Properties predicted by machine learning for real and hypothetical materials (not calculations).

monolayer WSi2N4 on Sn(100) by ML-r2SCAN+rVV10 → energy per unit area to separate the interface into unrelaxed slabs 0.33 J/m²